Estimates, from a fitted model

Columns: ML-estimated elastic constant C11 [GPa]; ML-estimated indentation hardness [GPa]; ML-estimated bulk modulus B [GPa]; ML-estimated highest phonon frequency ω_max [cm⁻¹]
K3NiP3F20 = 40.5 1.79 20.8 889
NaMn3Cl7 = 44.1 0.88 25.2 290
Mo0.9W0.1O0.86 = 392 12.8 245 585
Ba3BeCl3F5 = 76 1.52 47.9 614